These calculated values have been blurred a little, so none is exact.

The value we adopt for the approximate PBE0 binding energy of the complex for (Be_{B}-S_{N})^{0} formed from Be_{B}^{-} + S_{N}^{+} (isolated defects minus complex) of the (Be_{B}–S_{N}) defect complex in c-BN is about 0.71 eV.
Question: For B on Si's site next to interstitial O in beta-Si3N4 (P63/m) (remark: B_Si–O_i(+1) can rearrange into a lower defect; B_Si–O_i can rearrange into a lower defect), what is the binding energy of the complex for (B_{Si}-O_{i})^{+} formed from B_{Si}^{0} + O_{i}^{+} (isolated defects minus complex) in approximate PBE0? Answer: about 1.10 eV.
The approximate r²SCAN value of the binding energy of the complex for (Ga_{Hf}-Ta_{Hf})^{+} formed from Ga_{Hf}^{0} + Ta_{Hf}^{+} (isolated defects minus complex) for Ga on Hf's site next to Ta on Hf's site in HfZrO4 (Pc, an ordered alloy) is 0.4 eV.
Approximate r²SCAN puts the binding energy of the complex for (P_{C}-V_{C})^{2+} formed from P_{C}^{+} + V_{C}^{+} (isolated defects minus complex) for the (P_{C}–V_{C}) defect complex in 4H-SiC at about 0.4 eV.
The binding energy of the complex for Fermi level at the host's own trapped hole's level (isolated defects minus complex) for the (Hf_{Y}–N_{O}) defect complex in cubic Y2O3 (remark: Hf_Y–N_O(+5) may not be converged), according to approximate HSE, is -0.87 eV.
As for the (Ca_{Ga}–V_{Ga}) defect complex in beta-Ga2O3 (C2/m) (remark: Ca_Ga–v_Ga can rearrange into a lower defect; v_Ga can rearrange into a lower defect), the binding energy of the complex for (Ca_{Ga}-V_{Ga})^{-} formed from Ca_{Ga}^{-} + V_{Ga}^{0} (isolated defects minus complex) with approximate HSE comes out at about 1.46 eV.
Entry for the (S_{Si}–O_{i}) defect complex in diamond cubic Si (Fd-3m): approximate r²SCAN binding energy of the complex for (S_{Si}-O_{i})^{+} formed from S_{Si}^{+} + O_{i}^{0} (isolated defects minus complex) = about 0.07 eV.
For the binding energy of the complex for (Ca_{La}-Mg_{Al})^{+} formed from Ca_{La}^{0} + Mg_{Al}^{+} (isolated defects minus complex) of Ca on La's site next to Mg on Al's site in rhombohedral LaAlO3 (R-3c) (remark: the host may rearrange around Ca_La–Mg_Al(+1)), approximate HSE yields about 0.67 eV.
The approximate HSE result for the binding energy of the complex for (C_{N}-Mg_{Si})^{-} formed from C_{N}^{0} + Mg_{Si}^{-} (isolated defects minus complex) of the (C_{N}–Mg_{Si}) defect complex in beta-Si3N4 (remark: C_N–Mg_Si can rearrange into a lower defect) is 0.92 eV.
The approximate HSE data give the binding energy of the complex for (B_{Si}-C_{i})^{0} formed from B_{Si}^{-} + C_{i}^{+} (isolated defects minus complex) for the (B_{Si}–C_{i}) defect complex in 4H-SiC (P6_3mc) as 3.4 eV.
